Estimates for ideal, clean interfaces

At the ML-estimated r2SCAN+rVV10 level, an Ir (111)/CaMoO4 (101) stack (remark: this method failed a lab check: work of separation) shows a work of separation of 0.9 J/m^2.
According to ML-estimated r2SCAN+rVV10, I4/mmm PbF4(001) on Pnnm FeAs2(101) has a work of separation of 2.8 J/m^2.
According to ML-estimated r2SCAN+rVV10, P63/mmc Ti3Al(10-10) on Fm-3m Au(100) has a work of separation of 3.9 J/m^2.
At the ML-estimated r2SCAN+rVV10 level, a Hf2Te (001)/LaCuO3 (01-12) stack shows a work of separation of 4.8 J/m^2.
At the ML-estimated r2SCAN+rVV10 level, a Pt3Te4 (0001)/Cu (100) stack shows a work of separation of 1.5 J/m^2.
According to ML-estimated r2SCAN+rVV10, a CuAu3 (110)/BiInO3 (100) stack (remark: this method failed a lab check: work of separation) has a work of separation of 1.5 J/m^2.
At the ML-estimated r2SCAN+rVV10 level, I41/amd LuVO4(110) on R-3 CaSnF6(01-12) shows a work of separation of 0.8 J/m^2.
According to ML-estimated r2SCAN+rVV10, a LaSb (100)/V3S (110) stack has a work of separation of 1.7 J/m^2.